Estimates, from a fitted model

ML-estimated thermal conductivity [W/(m K)]
Zn₀.₉₆Cd₀.₀₄Se is 7.9
Cd₂GeSiP₄ is 8.3
LaMg₂As₂ is 4.87
Ba₂Y₃B₄Se₁₅ is 0.93
KZnBi is 2.11
GePbS2 is 0.84
TiFeSb is 11.9
CdBiCS is 2.60
AuS₄Cl₄O₅ is 1.48
Y₃In₅O₁₂ is 7.3
YbMg₂As₂ is 3.57
Sr₁.₀₀₈Mg₀.₉₈₄Fe₀.₀₀₅Mn₀.₀₀₂₉B₀.₀₀₀₁C₂O₆ is 3.71
MnFO₃ is 2.37
CdSnP₀.₇₂As₁.₂₈ is 3.51
BiClO₃ is 1.03
KYb(SO₄)₂ is 2.93
Ca₃Ir₂O₇ is 4.76
Er₂Pd₃Pb₂ is 11.8
CsNaGeO₃ is 1.56
Al₂Fe₀.₀₉Mn₀.₀₃O₁₂Pb₀.₀₃Si₂.₉₇Sr₂.₈₈ is 4.56
CsTlTe is 0.471
YPtAs (F-43m) is 5.3
DyRbTe₂ is 1.54
TiTePt is 3.83